Estimates for ideal, clean interfaces

{"formula": "CoSi2(111) deposited on BP(100)", "xc": "ML-estimated r2SCAN+rVV10", "remark": "this method failed a lab check: work of separation", "work of separation [J/m²]": 2.5}
{"formula": "YGe3(010) deposited on Ru2Si(001)", "xc": "ML-estimated r2SCAN+rVV10", "work of separation [J/m²]": 3.7}
{"formula": "C2/m TiO(001) on I4/mcm CuAl2(110)", "xc": "ML-estimated r2SCAN+rVV10", "work of separation [J/m²]": 1.9}
{"formula": "ZnPtF6(01-12) deposited on NaScO2(0001)", "xc": "ML-estimated r2SCAN+rVV10", "work of separation [J/m²]": 1}
{"formula": "Al(110) deposited on CaIn2P2(10-10)", "xc": "ML-estimated r2SCAN+rVV10", "remark": "this method failed a lab check: work of separation", "work of separation [J/m²]": 0.7}
{"formula": "PdAs2(111) deposited on hexagonal CdS(0001)A", "xc": "ML-estimated r2SCAN+rVV10", "remark": "this method failed a lab check: work of separation", "work of separation [J/m²]": 1.1}
{"formula": "In(001) deposited on LaTe(100)", "xc": "ML-estimated r2SCAN+rVV10", "work of separation [J/m²]": 1.2}
{"formula": "Ca(110) deposited on Cs2S3(010)", "xc": "ML-estimated r2SCAN+rVV10", "remark": "this method failed a lab check: work of separation", "work of separation [J/m²]": 0.8}
{"formula": "La(111)/tugarinovite-structured WO2(111) interface", "xc": "ML-estimated r2SCAN+rVV10", "remark": "this method has passed no lab check, and failed one on pairs that react", "work of separation [J/m²]": 2.2}
{"formula": "Sr2Nb5O9(001) deposited on TaN(10-10) [P-62m]", "xc": "ML-estimated r2SCAN+rVV10", "work of separation [J/m²]": 2.5}
{"formula": "TiRu(111) deposited on FeGa3(111)", "xc": "ML-estimated r2SCAN+rVV10", "remark": "this method failed a lab check: work of separation", "work of separation [J/m²]": 4.2}
{"formula": "ScPd3(100) deposited on Ba2OTe(001)", "xc": "ML-estimated r2SCAN+rVV10", "remark": "this method failed a lab check: work of separation", "work of separation [J/m²]": 1.1}
{"formula": "Ca(111) deposited on CoSn(10-10)", "xc": "ML-estimated r2SCAN+rVV10", "work of separation [J/m²]": 2.2}
{"formula": "CuPd(110) on GeO2(0001) (quartz structure)", "xc": "ML-estimated r2SCAN+rVV10", "remark": "this method failed a lab check: a work of adhesion's change between two substrates", "work of separation [J/m²]": 0.6}
{"formula": "Ti2AlN(0001) deposited on Tm(10-10)", "xc": "ML-estimated r2SCAN+rVV10", "work of separation [J/m²]": 3.2}
{"formula": "NiSi2(110) deposited on BP(110)", "xc": "ML-estimated r2SCAN+rVV10", "remark": "this method failed a lab check: work of separation", "work of separation [J/m²]": 2.4}
{"formula": "Na(110) on ThO2(110) (fluorite structure)", "xc": "ML-estimated r2SCAN+rVV10", "remark": "this method failed a lab check: a work of adhesion's change between two substrates", "work of separation [J/m²]": 0.5}
{"formula": "In(110) deposited on Ru(0001)", "xc": "ML-estimated r2SCAN+rVV10", "work of separation [J/m²]": 2.9}
{"formula": "YCu5(0001) deposited on SiO2(101) [P41212]", "xc": "ML-estimated r2SCAN+rVV10", "remark": "this method failed a lab check: work of separation", "work of separation [J/m²]": 1.5}
{"formula": "YB4(110) deposited on LiF(100)", "xc": "ML-estimated r2SCAN+rVV10", "remark": "this method failed a lab check: work of separation", "work of separation [J/m²]": 0.8}
{"formula": "CaSO4(100) deposited on AgInSe2(101)", "xc": "ML-estimated r2SCAN+rVV10", "work of separation [J/m²]": 0.3}
{"formula": "Fm-3m Co2MnGe(110) on P4/mmm TiAlN2(110) [rock salt (100)]", "xc": "ML-estimated r2SCAN+rVV10", "work of separation [J/m²]": 2.5}
{"formula": "P4mm PbTiO3(100) on P41212 TeO2(100)", "xc": "ML-estimated r2SCAN+rVV10", "work of separation [J/m²]": 1.1}
{"formula": "HfRu(110) deposited on SrTl(100)", "xc": "ML-estimated r2SCAN+rVV10", "work of separation [J/m²]": 2.2}
{"formula": "ZnGa2O4(100) deposited on Ar(100)", "xc": "ML-estimated r2SCAN+rVV10", "work of separation [J/m²]": 0.2}
{"formula": "PaN(100) deposited on CuBS2(101)", "xc": "ML-estimated r2SCAN+rVV10", "remark": "this method failed a lab check: work of separation", "work of separation [J/m²]": 1.7}
{"formula": "Ni3C(11-23) deposited on YB2(10-11)", "xc": "ML-estimated r2SCAN+rVV10", "work of separation [J/m²]": 3.6}
{"formula": "TiSb2(110) deposited on Ru7B3(10-10)", "xc": "ML-estimated r2SCAN+rVV10", "work of separation [J/m²]": 3.5}
{"formula": "TiTc(111) deposited on YCu5(0001)", "xc": "ML-estimated r2SCAN+rVV10", "work of separation [J/m²]": 3.5}
{"formula": "MoSi2(001) deposited on Ba3SnO(111)", "xc": "ML-estimated r2SCAN+rVV10", "work of separation [J/m²]": 1.9}
{"formula": "Cmcm Fe3Al2Si4(021) on R-3m PtTe(0001)", "xc": "ML-estimated r2SCAN+rVV10", "work of separation [J/m²]": 1.3}
{"formula": "CaTi2O4(001) deposited on ZrC(100)", "xc": "ML-estimated r2SCAN+rVV10", "work of separation [J/m²]": 1.3}